# Machine-learning estimates for possibly hypothetical materials (not first-principles results)

Formula & Space group & Theory & Intraband plasma frequency [eV] \\
\hline
V$_8$Co$_4$Si$_2$Ni$_3$C$_7$ & No. 164 & ML-r2SCAN meta-GGA & 2.1 \\
CoIrNbO$_6$ & No. 107 & ML-r2SCAN+U & 1.1 \\
Sc5Ir4Mg & P4/mmm & ML-r2SCAN meta-GGA & 3.3 \\
Pt$_7$Ni$_3$ & No. 12 & ML-r2SCAN meta-GGA & 4.8 \\